crystal  space group  system  theory  remark  result
TmAuGe  P63mc  -  ML-r²SCAN  -  bare plasma frequency ω_pl 1.3 eV
Ti6Mn3Ga5N4  I4/mcm, tetragonal  -  ML-r²SCAN  -  bare plasma frequency ω_pl 2.1 eV
Sr3NaF7  P212121, orthorhombic  -  ML-r²SCAN  -  effective mass of holes 19 m₀
Hf3Sc3Nb3C3N2  Pm, monoclinic  -  ML-r²SCAN, quasi-harmonic to first order  -  r²SCAN orientation-averaged coefficient of linear thermal expansion at 300 K 6 ×10⁻⁶ K⁻¹
BiMg3Te2  I4/mmm  (103) surface  ML-RPBE  -  ΔE_ads(CO) at the RPBE level -0.3 eV
Ti8AlFe7N15  P4/nmm, tetragonal  -  ML-r²SCAN  -  bare plasma frequency ω_pl 2.9 eV
La3Ni4Al2  P-6m2  -  ML-r²SCAN  -  electrical resistivity at 300 K 75 μΩ·cm
Dy2BeS4  Pnma, orthorhombic  -  ML-r²SCAN  -  CBM effective mass 0.7 m₀
(001) YCAt surface  C2/m, monoclinic  -  ML-r²SCAN  -  surface energy per unit area 0.0 J m⁻²
(110) TaNbPtSi3 surface  P4mm, tetragonal  -  ML-r²SCAN  -  surface energy per unit area 1.9 J m⁻²
In0.125Al0.875As0.9375Sb0.0625/AlAsSb (Sb fraction 0.75) interface on In0.25Al0.75Sb(001)  -  -  ML-HSE06 + spin-orbit coupling  this method failed a lab check  valence-band offset (In0.125Al0.875As0.9375Sb0.0625 minus AlAs0.25Sb0.75) -0.2 eV
RuTa5Se8  P2/m, monoclinic  -  ML-r²SCAN+rVV10  -  rigidity modulus 58 GPa